Estimates from a network trained on simulations for real and hypothetical materials

When the tetragonal SrAu₂O₄(110)/cubic SiGe(110) interface is calculated with ML-r²SCAN+rVV10 with HSE06 band edges, the valence offset (film less substrate) is -1.90 eV.